| Crystal | Symmetry | System | Method | Remark | Result |
|---|---|---|---|---|---|
| trigonal intermetallic Pa3VSn2Ti2 | No. 156 | - | ML-DFT-r2SCAN | - | interband imaginary permittivity ε″ at 1 eV 43.0 |
| BaSi2O5 | Pnma | Al on Si's site | ML-r2SCAN with HSE06 band edges | further charges may be stable | (0/−1) thermodynamic transition level below the conduction band edge 4.99 eV |
| orthorhombic Y3Mg2CrSnPd3 | No. 25 | - | ML-DFT-r2SCAN | - | volume dependence of the magnetic moment, ∂ln m/∂ln V 0.42 |
| tetragonal intermetallic Ag4Au5Al | No. 123 | - | ML-DFT-r2SCAN | - | interband imaginary permittivity ε″ at 1 eV 30.5 |
| hexagonal intermetallic TbNi3Pt2 | No. 191 | - | ML-DFT-r2SCAN | - | elastic constant C11 268 GPa |
| tetragonal zinc gallium tantalum nitride (Zn2GaTaN4) | No. 82 | - | ML-r2SCAN shifted to the HSE06 gap | - | birefringence at 589 nm 0.029 |
| hexagonal intermetallic PdPtAg2 | No. 194 | - | ML-DFT-r2SCAN | - | elastic constant C33 251 GPa |
| orthorhombic calcium gold germanide (Ca2Au3Ge) | No. 25 | - | ML-DFT-r2SCAN | - | spectral reflectance R(λ) at 450 nm 46.1 % |
| monoclinic potassium copper tungsten hydride (KCu2WH8) | No. 4 | - | ML-r2SCAN+U+rVV10 shifted to the HSE06 gap | - | optical birefringence (λ → ∞) 0.193 |
| rhombohedral SrGe5O11 | No. 166 | - | ML-DFT-r2SCAN | - | ionic contribution to the dielectric constant 8.0 |
| hexagonal strontium indium copper silicide (Sr14In3Cu2Si3) | No. 189 | - | ML-DFT-r2SCAN | - | volume per atom 36.2 Å³/atom |
| monoclinic intermetallic Ni3Mn4Zn2 | No. 12 | - | ML-DFT-r2SCAN | - | elastic constant C13 71 GPa |
| orthorhombic Rb2MoO2F4 | No. 36 | - | ML-DFT-r2SCAN | - | electron DOS mass mde 17.6 mₑ |
| Sc2MgCo | P4/mmm | - | ML-DFT-r2SCAN | - | elastic constant C44 57.1 GPa |
| rhombohedral nickel indium telluride (Ni3In2Te2) | No. 166 | - | ML-DFT-r2SCAN | - | maximum Drude plasma frequency 3.71 eV |
| CuLi4GaS8 | F-43m | at 300 K | ML-DFT-r2SCAN | - | lattice thermal diffusivity αL 1.62 mm²/s |